Tl2Mg3Zn2 [C2/m] / ML-r²SCAN / longitudinal sound velocity 3.1 km/s
Ba9Nb2CrGa6C6 [Cmmm] / ML-r²SCAN / absorptive part of the interband relative permittivity at 1.5 eV 16
MgClF3 [P-6m2] / ML-PBE0 / mass per unit volume 2.3 g/cm^3
Cs3Bi3PuO8 [R-3m] / ML-r2SCAN+rVV10 / m* of holes parallel to the (001) plane 4 m_0